- MgTa2O6 (magnesium ditantalate) (space group No. 136), Sc-on-Mg substitution (Sc(Mg)): ML-r²SCAN with HSE06 band edges (remark: further charges may be stable) transition level above valence band (+1/0) 3.9 eV
- LiZnPS4 (space group Pna21), Li vacancy: ML-r²SCAN with HSE06 band edges (remark: further charges may be stable) transition level above valence band (+1/0) 0.4 eV
- NaPrTe2 (space group No. 227), I-on-Te substitution (I(Te)): ML-r²SCAN+rVV10 with HSE06 band edges (remark: further charges may be stable; 4f levels left out) transition level above valence band (+1/0) 1.6 eV
- As2S3 (space group P21/c), Sn on As's site: ML-r²SCAN+rVV10 with HSE06 band edges (remark: further charges may be stable) transition level above valence band (+1/0) 0.8 eV
- CoInO2 (space group No. 166), H interstitial (H(i)): ML-HSE06 (remark: further charges may be stable) transition level above valence band (+1/0) 0.9 eV
- SrPdTeO6 (space group No. 149), O vacancy defect (Vac(O)): ML-HSE06 (remark: further charges may be stable) transition level above valence band (+1/0) 1.4 eV
- CdLaAsS (space group No. 160), As vacancy defect (Vac(As)): ML-r²SCAN with HSE06 band edges (remark: further charges may be stable) transition level above valence band (+1/0) 1.3 eV
- ordered BaSe0.2S0.8 (space group No. 12), S vacancy defect (Vac(S)): ML-r²SCAN with HSE06 band edges (remark: further charges may be stable) transition level above valence band (+1/0) 2.9 eV
- La3Mo4O16F (space group No. 2), O vacancy defect (Vac(O)): ML-HSE06 (remark: further charges may be stable) transition level above valence band (+1/0) 4.0 eV
- RhGeTe3 (space group No. 148), F-on-Te substitution (F(Te)): ML-HSE06 (remark: further charges may be stable) transition level above valence band (+1/0) 0.3 eV
- Cu2InAlTe4 (space group No. 121), Sn-on-In substitution (Sn(In)): ML-r²SCAN+rVV10 with HSE06 band edges (remark: further charges may be stable) transition level above valence band (+1/0) 0.6 eV
- Cu2V2Te3 (space group No. 194), vanadium self-interstitial: ML-HSE06 (remark: further charges may be stable) transition level above valence band (+1/0) 0.9 eV
- ordered ZnSe0.5S0.5 (space group No. 156), antisite Se on the Zn sublattice (Se(Zn)): ML-r²SCAN+rVV10 with HSE06 band edges (remark: further charges may be stable) transition level above valence band (+1/0) 0.6 eV
- ordered In0.8Al0.2N (space group No. 4), In self-interstitial (In(i)): ML-DD-RSH-CAM (remark: further charges may be stable) transition level above valence band (+1/0) 1.5 eV
- RbNaTe (space group No. 62), Br-on-Te substitution (Br(Te)): ML-r²SCAN+rVV10 with HSE06 band edges (remark: further charges may be stable) transition level above valence band (+1/0) 2.8 eV
- ScNbO4 (scandium orthoniobate) (space group No. 13), antisite Nb on the Sc sublattice (Nb(Sc)): ML-HSE06 (remark: further charges may be stable) transition level above valence band (+1/0) 4.3 eV
- RaBe2P2 (space group No. 139), antisite P on the Be sublattice (P(Be)): ML-HSE06 (remark: further charges may be stable) transition level above valence band (+1/0) 0.9 eV
- W2O3(PO4)2 (space group No. 62), Cl-on-O substitution (Cl(O)): ML-r²SCAN with HSE06 band edges (remark: further charges may be stable) transition level above valence band (+1/0) 3.1 eV
- Dy4SeS3F4 (space group Cm), Dy vacancy: ML-r²SCAN with HSE06 band edges (remark: further charges may be stable; 4f levels left out) transition level above valence band (+1/0) 0.5 eV
- RbSe3 (space group No. 113), F-on-Se substitution (F(Se)): ML-HSE06 (remark: further charges may be stable) transition level above valence band (+1/0) 0.5 eV
- orthorhombic perovskite lead(II) zirconate (space group No. 55), Nb-on-Zr substitution (Nb(Zr)): ML-HSE06 (remark: further charges may be stable) transition level above valence band (+1/0) 3.1 eV
- Mg2HgCdSe4 (space group No. 121), Cu-on-Mg substitution (Cu(Mg)): ML-HSE06 (remark: further charges may be stable) transition level above valence band (+1/0) 0.1 eV
- InAl2Sb3 (space group Cc), interstitial Al: ML-HSE06 (remark: further charges may be stable) transition level above valence band (+1/0) 1.6 eV
- Cu3VS4 (space group P-43m), Cu on V's site: ML-r²SCAN with HSE06 band edges (remark: further charges may be stable) transition level above valence band (+1/0) 0.3 eV